Machine-learning estimates, not calculations

[ML-estimated r²SCAN+rVV10] Im-3m Ta(110) on Pm-3m LaMg(110): work of separation = 2.61 J/m²
[ML-estimated r²SCAN+rVV10] ZrGeTe4 (010) on top of InGaSb2 (100) [zincblende (110)]: work of separation = 0.23 J/m²
[ML-estimated r²SCAN+rVV10] Mg (0001) on top of α-silicon nitride-type Si3N4 (10−10) (remark: this method failed its lab check): work of separation = 2.25 J/m²
[ML-estimated r²SCAN+rVV10] TbZn (111) on top of LuMg (100): work of separation = 2.34 J/m²
[ML-estimated r²SCAN+rVV10] Co2FeAl (110) on top of Zn (10-10): work of separation = 3.02 J/m²
[ML-estimated r²SCAN+rVV10] Pt (111) on top of Sm2O2Se (01-11) (remark: this method failed a lab check: work of separation): work of separation = 1.52 J/m²
[ML-estimated r²SCAN+rVV10] Ti3O (10-10) on top of Pa (101): work of separation = 3.7 J/m²
[ML-estimated r²SCAN+rVV10] I41/amd Sn(110) on Pnma PdSi(011): work of separation = 1.53 J/m²
[ML-estimated r²SCAN+rVV10] MnIr (110) on top of LaZn5 (10-10): work of separation = 3.58 J/m²
[ML-estimated r²SCAN+rVV10] P63/mmc ZrNi3(10-10) on P4/nmm WO3(001) (remark: this method failed a lab check: work of separation): work of separation = 2.04 J/m²
[ML-estimated r²SCAN+rVV10] P42/mnm TaO2(110) on Pm-3m Ti3AlN(110): work of separation = 3.49 J/m²
[ML-estimated r²SCAN+rVV10] HgPo (110) on top of CdCN2 (01-12) (remark: this method failed a lab check: work of separation): work of separation = 0.49 J/m²
[ML-estimated r²SCAN+rVV10] BaCu2O2 (001) on top of OsP2 (101): work of separation = 1.39 J/m²
[ML-estimated r²SCAN+rVV10] FeSi (110) on top of AgInTe2 (110): work of separation = 1.71 J/m²
[ML-estimated r²SCAN+rVV10] Ni (111) on top of MgO (110) (remark: this method failed a lab check: a work of adhesion's change between two substrates): work of separation = 1.94 J/m²
[ML-estimated r²SCAN+rVV10] CuGaSe2 (110) on top of GdGaO3 (100): work of separation = 1.22 J/m²
[ML-estimated r²SCAN+rVV10] P-6m2 TaN(11-20) on P-62m Pd2Ge(11-21): work of separation = 3.18 J/m²
[ML-estimated r²SCAN+rVV10] VIr3 (100) on top of ZrSi2 (001): work of separation = 4.82 J/m²
[ML-estimated r²SCAN+rVV10] ZrTe3 (001) on top of TaSi2 (10-10): work of separation = 1.42 J/m²
[ML-estimated r²SCAN+rVV10] TaRu (101) on top of CoAl (100): work of separation = 5.51 J/m²
[ML-estimated r²SCAN+rVV10] Ba3In2O6 (001) on top of cubic C (111): work of separation = 1.18 J/m²
[ML-estimated r²SCAN+rVV10] Pm-3m HoRh(110) on P-3m1 MgBe2N2(10-11) (remark: this method failed a lab check: work of separation): work of separation = 1.33 J/m²
[ML-estimated r²SCAN+rVV10] P4/mbm Hf3Si2(110) on P4/mmm MnPt(101): work of separation = 3.78 J/m²
[ML-estimated r²SCAN+rVV10] NaMgF3 (010) on top of MgTe (11-20): work of separation = 0.73 J/m²